AuSr6N2 [#12] by ML-r2SCAN+rVV10 -> Im ε_inter at ħω = 1 eV 11.1